The following values are all machine-learning estimates of the named functional's results, rather than calculations or measurements. Some random noise has been added.

Note that the ML-predicted HSE binding energy (positive if they attract) (between neutral defects) for the H_Si–Te_Si pair in diamond cubic elemental silicon is 2.96 eV.
System: the complex formed by Cd replacing Mg and Ge replacing Mg in MgO (magnesium oxide); functional: ML-predicted HSE; association energy (neutral pair from neutral constituents, energy released on pairing): 0.70 eV.
The ML-predicted r2SCAN+rVV10 functional places the separation energy per unit area (after relaxation, impurity kept on the side that minimizes the energy) for an interface holding 1.2e15 sulfur atoms per square centimetre between Na(110) and TiO2-terminated SrTiO₃(001) (cubic perovskite type) (remark: this method failed a lab check: a work of adhesion's change between two substrates) at 0.6 J/m^2.
ML-predicted r²SCAN puts the interface segregation energy (referenced to the dopant inside the semiconductor, negative if the best interface site attracts it) for interstitial tantalum placed at the VGe₂-on-SiGe(110) interface (remark: an idealized interface) at -2.2 eV.
Density functional theory with ML-predicted r²SCAN puts the solute segregation energy (energy with the dopant at its preferred interface site less that with it in the semiconductor) for a substitutional bismuth atom in the interfacial region of CoSi₂/SiGe(100) (remark: an idealized interface) at -1.59 eV.
